# Machine-learning estimates for known or invented materials

ML-DFT (r2SCAN) predicts that amorphous Zn70Si18Al12 oxide (remark: a learned potential made the glass) has a total dielectric constant (electronic + ionic) of 10.

ML-DFT (r2SCAN) predicts that glassy yttrium hafnium oxide (Hf/(Y+Hf) = 0.41) (remark: a learned potential made the glass) has a total dielectric constant (electronic + ionic) of 19.

ML-DFT (r2SCAN) predicts that glassy tantalum titanium silicon oxide (Ta$_{0.82}$Ti$_{0.14}$Si$_{0.04}$O$_{2.41}$) (remark: a learned potential made the glass) has a total dielectric constant (electronic + ionic) of 19.

ML-DFT (r2SCAN) predicts that glassy silicon titanium boron calcium oxide (Ti/(Si+Ti+B+Ca) = 0.18, B/(Si+Ti+B+Ca) = 0.1, Ca/(Si+Ti+B+Ca) = 0.09) (remark: a learned potential made the glass) has a total dielectric constant (electronic + ionic) of 6.1.

ML-DFT (r2SCAN) predicts that glassy bismuth zirconium hafnium oxide (Zr/(Bi+Zr+Hf) = 0.19, Hf/(Bi+Zr+Hf) = 0.14) (remark: a learned potential made the glass) has a total dielectric constant (electronic + ionic) of 25.

ML-DFT (r2SCAN) gives glassy aluminum lanthanum hafnium oxide (La/(Al+La+Hf) = 0.21, Hf/(Al+La+Hf) = 0.06) (remark: a learned potential made the glass) a total dielectric constant (electronic + ionic) of 13.

ML-DFT (r2SCAN) predicts that glassy HfAlON (25.3 at.% Hf, 15.5 at.% Al, 29.6 at.% O and 29.6 at.% N) (remark: a learned potential made the glass) has a total dielectric constant (electronic + ionic) of 19.

ML-DFT (r2SCAN) predicts that amorphous Ca46Al32Hf22 oxynitride with 10% N (remark: a learned potential made the glass) has a total dielectric constant (electronic + ionic) of 13.

ML-DFT (r2SCAN) gives glassy titanium aluminum lanthanum oxide (Al/(Ti+Al+La) = 0.18, La/(Ti+Al+La) = 0.14) (remark: a learned potential made the glass) a total dielectric constant (electronic + ionic) of 25.

ML-DFT (r2SCAN) gives glassy indium magnesium oxide (In$_{0.92}$Mg$_{0.08}$O$_{1.46}$) (remark: a learned potential made the glass) a total dielectric constant (electronic + ionic) of 16.

ML-DFT (r2SCAN) predicts that glassy yttrium boron oxide (Y$_{0.72}$B$_{0.28}$O$_{1.5}$) (remark: a learned potential made the glass) has a total dielectric constant (electronic + ionic) of 15.

ML-DFT (r2SCAN) predicts that amorphous Hf55Zn31Ca14 oxide (remark: a learned potential made the glass) has a total dielectric constant (electronic + ionic) of 17.

ML-DFT (r2SCAN) predicts that glassy boron silicon zirconium oxide (Si/(B+Si+Zr) = 0.38, Zr/(B+Si+Zr) = 0.04) (remark: a learned potential made the glass) has a total dielectric constant (electronic + ionic) of 3.9.

ML-DFT (r2SCAN) gives glassy gallium silicon zinc oxide (Si/(Ga+Si+Zn) = 0.35, Zn/(Ga+Si+Zn) = 0.12) (remark: a learned potential made the glass) a total dielectric constant (electronic + ionic) of 8.

ML-DFT (r2SCAN) predicts that glassy lanthanum hafnium niobium oxide (Hf/(La+Hf+Nb) = 0.33, Nb/(La+Hf+Nb) = 0.25) (remark: a learned potential made the glass) has a total dielectric constant (electronic + ionic) of 22.

ML-DFT (r2SCAN) predicts that glassy tin zinc indium aluminum oxide (Zn/(Sn+Zn+In+Al) = 0.22, In/(Sn+Zn+In+Al) = 0.2, Al/(Sn+Zn+In+Al) = 0.15) (remark: a learned potential made the glass) has a total dielectric constant (electronic + ionic) of 14.